Machine-learning estimates, not calculations

## bixbyite In2O3, substitutional Sb on the In site in the first coordination shell of an interstitial Ni atom
estimated HSE06 results
fixed-charge binding energy (q = +4): -1.54 eV

## hexagonal GaN, B on Ga's site next to interstitial Co
ML-HSE06 results
Fermi-level-dependent binding energy at the conduction band's bottom: 0.78 eV

## tungstenite (WS2) in P63/mmc, nearest-neighbour configuration of substitutional Hf on the W site and substitutional Cl on the S site
estimated HSE06 results
binding energy in the neutral charge state: 1.98 eV

## theta-Al2O3 in C2/m, complex of Mo substituting for Al and Mn at an interstitial site at nearest-neighbour separation
ML-estimated HSE06 results
binding energy (attraction positive) for Mo_Al(+3) + Mn_i(+3) → Mo_Al–Mn_i(+6): -3.36 eV

## 4H-SiC in P63mc, nearest-neighbour configuration of a single N interstitial and Al substituting for Si
ML-estimated HSE06 results
neutral binding energy: 1.83 eV

## rutile GeO2, extra, interstitial beryllium atom beside a carbon atom occupying an oxygen site
surrogate HSE06 results
reaction energy gain for C_O(-2) + Be_i(+2) → C_O–Be_i(0): 3.1 eV

## tetragonal SrTiO3, first-neighbour pair formed by interstitial Be and a vacant Ti site
surrogate HSE06 results
binding energy for v_Ti(-1) + Be_i(+2) → v_Ti–Be_i(+1): 1.36 eV

## HfO2 in Pca21, interstitial K next to interstitial Ni
ML-HSE06 results
binding energy of the neutral pair: 0.84 eV

## beta-Ga2O3 in C2/m, S_O-F_i pair
ML-estimated HSE06 results
binding energy (positive if they attract) (S_O(+4) + F_i(-1) → S_O–F_i(+3)): 2.31 eV

## zinc-blende CdTe, C substituting for Cd next to Cd at a Te site
ML-predicted HSE06 results
binding energy for C_Cd(0) + Cd_Te(0) → C_Cd–Cd_Te(0): 1.61 eV

## β-Si3N4, one In atom in place of a host Si atom paired with a single N vacancy at nearest-neighbour distance
ML-estimated HSE06 results
charge-conserving binding energy for In_Si(-1) + v_N(0) → In_Si–v_N(-1): 1.77 eV

## wurtzite AlN, nearest-neighbour configuration of Sb on the Al sublattice and an extra H atom between lattice sites
estimated HSE06 results
binding energy (positive if they attract) (Sb_Al(+1) + H_i(-1) → Sb_Al–H_i(0)): 1.37 eV

## monoclinic ZrO2, Si occupying one Zr site with substitutional Fe on the Zr site as its nearest neighbour
surrogate HSE06 results
binding energy (attraction positive) for Fe_Zr(-1) + Si_Zr(0) → Fe_Zr–Si_Zr(-1): 0.28 eV

## silicon, substitutional Ge on the Si site next to a single Si vacancy
estimated HSE06 results
pair binding energy for a Fermi level at mid-gap: 0.43 eV

## romarchite (SnO), nearest-neighbour pair of Ta at a site normally held by Sn and Mg occupying one Sn site
surrogate HSE06 results
defect-pair binding energy for Mg_Sn(-2) + Ta_Sn(+1) → Mg_Sn–Ta_Sn(-1): 0.59 eV

## MgO in Fm-3m, nearest-neighbour configuration of the F-on-O substitution and a vacant Mg site
ML-estimated HSE06 results
equilibrium binding energy at the conduction band's bottom: 1.36 eV

## zinc-blende GaAs in F-43m, complex of substitutional Al on the Ga sublattice and N replacing an As atom
ML-predicted HSE06 results
binding energy (positive if they attract) (between neutral defects): 0.27 eV

## zinc-blende InP, Y on In's site next to Zn on In's site
ML-estimated HSE06 results
Fermi-level-dependent binding energy at the valence band's top: 0.02 eV

## germanium, nearest-neighbour configuration of Cu at a site normally held by Ge and S occupying one Ge site
ML-estimated HSE06 results
fixed-charge binding energy (q = +1): 1.52 eV

## Hf0.5Zr0.5O2 in hafnia's polar orthorhombic form, with Hf and Zr in alternate (001) planes, 1NN complex of the Na interstitial with substitutional P on the O site
ML-estimated HSE06 results
association energy for P_O(-1) + Na_i(-1) → P_O–Na_i(-2): 0.37 eV

## C in Fd-3m, Co interstitial and Cu at an interstitial site side by side
ML-predicted HSE06 results
defect-pair binding energy for Co_i(+1) + Cu_i(+1) → Co_i–Cu_i(+2): -0.77 eV

## zinc-blende ZnSe, La on Zn's site next to a vacancy of Zn
estimated HSE06 results
binding energy in the neutral charge state: 2.59 eV

## α-quartz SiO2, vacancy of Si next to interstitial H
ML-predicted HSE06 results
binding energy (attraction positive) for v_Si(-2) + H_i(+1) → v_Si–H_i(-1): 4.68 eV

## orthorhombic Si2N2O, complex of substitutional F on the N site and the Cr_i defect at nearest-neighbour separation
ML-predicted HSE06 results
binding energy (positive if they attract) (F_N(+1) + Cr_i(+1) → F_N–Cr_i(+2)): 0.34 eV

## bixbyite Sc2O3, one O atom in place of a host Sc atom as a nearest neighbour of a single O vacancy
ML-estimated HSE06 results
binding energy associated with O_Sc(-3) + v_O(0) → O_Sc–v_O(-3): 2.3 eV

## rutile TiO2, Mg substituting for Ti paired with the Cl interstitial at nearest-neighbour distance
ML-estimated HSE06 results
binding energy for Mg_Ti(-2) + Cl_i(-1) → Mg_Ti–Cl_i(-3): 0.21 eV

## rhombohedral LaAlO3, Ga_Al-Be_i pair
surrogate HSE06 results
binding energy in the neutral charge state: 0.24 eV

## wurtzite BeO, Li_Be substitution beside C on the Be site
ML-predicted HSE06 results
complex binding energy, C_Be(+2) + Li_Be(-1) → C_Be–Li_Be(+1): 1.66 eV

## InGaZnO4 in P2/m, S occupying one O site immediately neighbouring Be substituting for In, an ordered alloy
ML-HSE06 results
association energy for Be_In(0) + S_O(+4) → Be_In–S_O(+4): 2.51 eV

## hafnon, HfSiO4, scandium at a hafnium site next to a V_Si vacancy
estimated HSE06 results
defect-pair binding energy for Sc_Hf(-1) + v_Si(0) → Sc_Hf–v_Si(-1): 0.18 eV

## bixbyite Y2O3, Hf substituting for Y as a nearest neighbour of substitutional S on the O site
estimated HSE06 results
binding energy associated with Hf_Y(+1) + S_O(0) → Hf_Y–S_O(+1): 0.3 eV

## CaF2 in Fm-3m, first-neighbour pair formed by an interstitial Be atom and substitutional Zn on the Ca site
surrogate HSE06 results
binding energy for E_F pinned at mid-gap: 0.75 eV